Approximate values from a learned model for known or invented materials (not first-principles results).

orthorhombic Ba2Sr2NiSi5O15 [No. 38] | ML-HSE06 | E_form: -2.98 eV atom⁻¹
AlGaN2(000-1) with a ZrCu5 overlayer | ML-r2SCAN | interfacial energy: 0.67 J/m^2
bilayer chlorine | ML-r2SCAN+rVV10 (remark: this method failed a lab check) | W_sep: 0.248 J/m^2
monoclinic MgTiSiO5(100) surface [No. 9], from the bulk band edges | ML-r2SCAN | ionization energy: 7.79 eV
triclinic Y31Te2P7Se21 [No. 1] | ML-r2SCAN | bare plasma frequency ωpl: 2.68 eV
Sr14LaSi7IrSe31 [P1], (100) surface | ML-r2SCAN+rVV10 | ionization energy: 4.65 eV
cubic SrSc2S4(210) surface [No. 227], from the bulk band edges | ML-HSE06 | ionization energy: 5.96 eV
cubic TaFe(221) surface [No. 221] | ML-r2SCAN | γ_surf: 2.86 J/m^2
rhombohedral Ga2CrVO6(21-31) surface [No. 146] | an ML model of the study of adsorption in HSE06+D4 (starting from r2SCAN's structures) | HSE06-D4 adsorption energy of H2O: -1.20 eV
a-SnSiSe (atomic ratio Sn:Si:Se = 15:7:78) | ML-r2SCAN with HSE06's shift (remark: a learned potential made the glass; this method failed a lab check) | predicted optical gap E_opt from Tauc extrapolation: 1.26 eV
orthorhombic Ce3Al6Si6Rh7 [No. 67] | ML-r2SCAN | bare plasma frequency ωpl: 1.82 eV
rhombohedral Rb2Sr(CO3)2(11-20) surface [No. 166] | ML-r2SCAN | γ_surf: 0.42 J/m^2
CuBiCoB metallic glass (atomic ratio Cu:Bi:Co:B = 55:14:9:22) | ML-r2SCAN (remark: a learned potential made the glass) | mass density ρm: 8.88 g/cm^3
tetragonal Th2Ag2Sn(221) surface [No. 127] | ML-RPBE | ΔE_ads(CO) at the RPBE level: -1.94 eV
amorphous Y89Zr11 oxynitride with 5% N | ML-r2SCAN (remark: a learned potential made the glass) | zero-frequency dielectric constant: 19.6
Zn3S2Se [Cc], S on Zn's site, in the growth that favours it most | ML-r2SCAN+rVV10 with HSE06 band edges (remark: further charges may be stable) | formation energy with the Fermi level at midgap: 2.70 eV